crystalline Ta3Nb/Al2O3 gate stack by ML-r²SCAN (remark: a learned potential made the glass; this method failed a lab check) => effective metal work function 3.98 eV
crystalline TiVC2/ZrO2 gate stack, with 4.5 O/nm² at the interface by ML-r²SCAN (remark: a learned potential made the glass; this method failed a lab check) => effective metal work function 3.68 eV